These calculated values have been blurred a little, so none is exact

aluminium nitride in No. 186, Crᵢ migration, wurtzite, neutral by approximate HSE06 (remark: At the highest saddle the closed shell isn't the lowest electronic state; If the spin changes on the way, to 4 unpaired electrons, the barrier in r2SCAN could be as low as 1.31 eV; If the spin changes on the way, to 4 unpaired electrons, the barrier in HSE06 could be as low as 1.23 eV; If the spin changes on the way, to 2 unpaired electrons, the barrier in r2SCAN in the smaller cell could be as low as 1.58 eV) -> migration barrier within the (0 0 1) plane 2.35 eV